Approximate values from a learned model for possibly hypothetical materials:

With ML-DFT-r2SCAN, we obtain for KBiO₂ (space group R3̄m) (at T = 300 K) an isotopically pure lattice thermal conductivity of 3.22 W/(m K).
Calculations on Ir₃Ru on top of amorphous HfO₂ with ML-DFT-r2SCAN (remark: a learned potential made the glass; this method failed a lab check) yield an effective work function of 4.66 eV.
Calculations on Cs₃ReO₅ (space group Cmcm) with ML-DFT-r2SCAN (remark: without LO-TO splitting) yield a highest zone-center phonon frequency of 885 cm⁻¹.
With ML-r²SCAN+rVV10, we obtain for Ag2GaBS4 (space group I-4) a mean lattice thermal conductivity with one isotope of each element at 300 K by the Boltzmann equation in r2SCAN of 0.92 W/(m K).